Surrogate-model predictions

Crystal	Space group	System	Theory	Result
α-quartz SiO₂	No. 154	(Na(Si)–Y(Si)) defect complex	surrogate HSE06	pairing energy for (Na(Si)-Y(Si))⁻ formed from Na(Si)⁰ + Y(Si)⁻ (energy released on pairing) 2.32 eV
monoclinic Ga₂O₃	-	(S(O)–Nᵢ) defect complex	estimated HSE06	pairing energy for neutral defects (energy released on pairing) -0.12 eV